# Approximate values from a learned model for materials that may not exist (not calculations)

Formula, Symmetry, Method, Result
MoP/6H-SiC(0001̄) interface, -, ML-r2SCAN, interfacial energy 1.6 J m-2
(011) K₂BiAsSe₄ surface, "Fddd, #70", ML-r2SCAN, E_surf 0.2 J m-2